Learned estimates of DFT results for known or invented materials

Calculations on monoclinic Ba2Pt3NbO12(001) surface (No. 5) with ML-r²SCAN yield a surface energy of 0.78 J/m².
With ML-HSE06 + spin-orbit coupling, we obtain for a Ga0.9375Al0.0625As/ZnTe0.5625S0.4375 heterostructure on Si0.03125Ge0.96875(001) (remark: this method failed a lab check) an electron barrier from the first layer into the second of 0.44 eV.